These calculated values have been blurred a little, so none is exact

crystal & system & theory & remark & complex binding energy with E_F at the conduction band's bottom [eV] \\
\hline
ferroelectric orthorhombic HfO2 & Zr replacing a Hf atom beside substitutional Ta on the Hf sublattice & approximate HSE06 & some electrons of Ta_Hf–Zr_Hf(-5) may be the host's own; Ta_Hf–Zr_Hf(-5) may not be converged; some electrons of Ta_Hf(-5) may be the host's own; Ta_Hf(-5) may not be converged & -0.03 \\